{"formula": "glassy La₀.₇₄B₀.₁₅Si₀.₀₇Zr₀.₀₄O₀.₇₈N₀.₅₂", "xc": "ML-r²SCAN+rVV10", "remark": "a learned potential made the glass", "density ρ [g/cc]": 5.79}
{"formula": "glassy Ge₅₈Sb₂₂Zn₂₀", "xc": "ML-r²SCAN+rVV10", "remark": "a learned potential made the glass", "density ρ [g/cc]": 5.66}
{"formula": "amorphous W44Ir33Fe23", "xc": "ML-r2SCAN meta-GGA", "remark": "a learned potential made the glass", "density ρ [g/cc]": 16.11}
{"formula": "amorphous Ga66Zn34 oxide", "xc": "ML-r²SCAN+rVV10", "remark": "a learned potential made the glass", "density ρ [g/cc]": 5.27}
{"formula": "amorphous N80Hf20 oxide", "xc": "ML-r²SCAN+rVV10", "remark": "a learned potential made the glass", "density ρ [g/cc]": 4.33}
{"formula": "glassy Al₂O₃-ZrO₂-TiO₂-HfO₂ (molar ratio 19:32.1:27.4:21.4)", "xc": "ML-r²SCAN+rVV10", "remark": "a learned potential made the glass", "density ρ [g/cc]": 5.35}
{"formula": "amorphous P78Al22 oxide", "xc": "ML-r²SCAN+rVV10", "remark": "a learned potential made the glass", "density ρ [g/cc]": 2.46}
{"formula": "glassy Si₇₁B₂₅Co₄", "xc": "ML-r2SCAN meta-GGA", "remark": "a learned potential made the glass", "density ρ [g/cc]": 4.05}
{"formula": "glassy TiO₂-Bi₂O₃-Nb₂O₅ (molar ratio 73.4:13.3:13.3)", "xc": "ML-r²SCAN+rVV10", "remark": "a learned potential made the glass", "density ρ [g/cc]": 5.32}
{"formula": "amorphous Si76K9P8Mg7 oxide", "xc": "ML-r²SCAN+rVV10", "remark": "a learned potential made the glass", "density ρ [g/cc]": 2.28}
{"formula": "glassy Y₂O₃-P₂O₅-B₂O₃ (molar ratio 46:33:21)", "xc": "ML-r²SCAN+rVV10", "remark": "a learned potential made the glass", "density ρ [g/cc]": 3.85}
{"formula": "glassy S₄₅Ge₄₃As₁₂", "xc": "ML-r²SCAN+rVV10", "remark": "a learned potential made the glass", "density ρ [g/cc]": 3.71}